Q: What does ML-r2SCAN meta-GGA give for Sc4MnZn in P-1?
A: The largest spin moment within a sphere is 3.56 μB.

Q: What does ML-r2SCAN meta-GGA give for tetragonal barium gallium nickel oxide Ba<sub>4</sub>Ga<sub>2</sub>NiO<sub>6</sub> in P4/nmm, #129?
A: The largest spin moment within a sphere is 0.87 μB.

Q: What does ML-r2SCAN meta-GGA give for Nb3CrC in C2/m?
A: The largest spin moment within a sphere is 1.70 μB.

Q: What does ML-r2SCAN meta-GGA give for ScYMnRh in P4mm?
A: The largest spin moment within a sphere is 3.90 μB.

Task: estimate the ML-r2SCAN meta-GGA result for rhombohedral chromium cobalt fluoride CrCoF<sub>6</sub> in R-3, #148.
Answer: largest spin moment within a sphere 2.82 μB

Task: estimate the ML-r2SCAN+rVV10 result for Ir2BiF8 in C2/m, No. 12.
Answer: largest spin moment within a sphere 0.17 μB

Task: estimate the ML-r2SCAN meta-GGA result for hexagonal magnesium chromium gallium germanide Mg<sub>3</sub>CrGa<sub>3</sub>Ge<sub>2</sub> in P-62m, #189.
Answer: largest spin moment within a sphere 3.16 μB

Task: estimate the ML-r2SCAN meta-GGA result for rhombohedral manganese zinc germanide Mn<sub>3</sub>ZnGe in R-3m, #166.
Answer: largest spin moment within a sphere 3.51 μB

Task: estimate the ML-r2SCAN meta-GGA result for hexagonal hafnium vanadium phosphide HfVP<sub>3</sub> in P6<sub>3</sub>/mmc, #194.
Answer: largest spin moment within a sphere 0.94 μB

Q: What does ML-r2SCAN meta-GGA give for trigonal MoAgSO<sub>6</sub> in P-31c, #163?
A: The largest spin moment within a sphere is 0.46 μB.

Task: estimate the ML-r2SCAN meta-GGA result for orthorhombic intermetallic Ti<sub>8</sub>MnAu<sub>2</sub> in Immm, #71.
Answer: largest spin moment within a sphere 0.87 μB

Q: What does ML-r2SCAN meta-GGA give for tetragonal intermetallic WMnIr<sub>4</sub> in P4/mmm, #123?
A: The largest spin moment within a sphere is 3.46 μB.